formula & space group & method & plasma frequency [eV] \\
\hline
orthorhombic ThMg7B16 & Pnma, #62 & ML-DFT (r2SCAN) & 3.17 \\
triclinic Ba4Sr2Mn2InTe3 & P1, #1 & ML-r2SCAN+rVV10 & 0.89 \\
Sr3Fe2InO9 & P-3m1 & ML-r2SCAN+U & 1.99 \\
Lu6TaBi2 & P-62m & ML-DFT (r2SCAN) & 1.74 \\
orthorhombic HfRhPd2Pt2 & Pmc2_1, #26 & ML-DFT (r2SCAN) & 3.57 \\
tetragonal VPd6Te & P4/mmm, #123 & ML-DFT (r2SCAN) & 3.06 \\
orthorhombic Mn3V15Cr2Ir2Rh2 & Pmmm, #47 & ML-DFT (r2SCAN) & 3.16 \\
triclinic Sc3Zn2Ga9 & P1, #1 & ML-DFT (r2SCAN) & 4.05 \\
monoclinic BaFeZnGa2 & C2, #5 & ML-DFT (r2SCAN) & 1.30 \\
Ba2Pt3GaAl4 & P-4m2 & ML-DFT (r2SCAN) & 4.17 \\
monoclinic IrAu6In & C2/m, #12 & ML-DFT (r2SCAN) & 4.99 \\
hexagonal Y3Al5Cu2Pd2Ru3 & P-62m, #189 & ML-DFT (r2SCAN) & 3.53 \\
rhombohedral Sr3Mn2FeO9 & R-3m, #166 & ML-r2SCAN+U & 1.77 \\
hexagonal MgAuMo & P-62m, #189 & ML-DFT (r2SCAN) & 3.80 \\
tetragonal Ca2Zr2FeCoIrPd & P4/mmm, #123 & ML-DFT (r2SCAN) & 3.07 \\
hexagonal Mo2Fe3N & P6_3/mmc, #194 & ML-DFT (r2SCAN) & 2.28 \\